Estimates for ideal, clean interfaces

ML-estimated r2SCAN+rVV10 run on tetragonal dizirconium silicide (001)/orthorhombic nickel germanide (001) interface finished: work of separation = 3.56 J/m²
ML-estimated r2SCAN+rVV10 run on orthorhombic SrGa₂Te₄(010)/cubic boron arsenide (111)B interface finished: work of separation = 0.63 J/m²
ML-estimated r2SCAN+rVV10 run on tetragonal iron palladium (101)/tetragonal pentatungsten trisilicide (101) interface finished: work of separation = 3.87 J/m²
ML-estimated r2SCAN+rVV10 run on tetragonal Hf₃Ge₂(110)/MAX-phase Zr₂InN(10-10) interface finished: work of separation = 2.08 J/m²